Estimates from a network trained on simulations for materials that may not exist

Task: estimate the ML-r²SCAN result for a neutral Se monovacancy (V_Se) in tetragonal Li8ScIn7Te8Se8 (space group I4/mmm, no. 139) (selenium chemical potential at its upper limit).
Answer: formation enthalpy 2.3 eV

Q: What does ML-HSE06 give for Rb4O4SeCl2 (space group I4/mmm)?
A: The predicted band gap Eg is 4.9 eV.